Machine-learning estimates, not calculations

Si [Fd-3m], Zr migration by the interstitial mechanism, diamond-cubic, charge +2 / surrogate HSE06 / migration barrier: 1.77 eV
bixbyite Y2O3, N_O–N_O complex / ML-estimated HSE06 / binding energy Eb (isolated defects minus complex) for N_O^{+2} + N_O^{+2} -> (N_O-N_O)^{+4}: 2.32 eV
bixbyite Sc2O3, interstitial vanadium diffusion, +1 charge state / ML-estimated HSE06 / migration barrier: 2.06 eV
ZnTe, iron–vacancy pair moving on the zinc sublattice, +1 charge state / surrogate HSE06 / migration barrier: 1.6 eV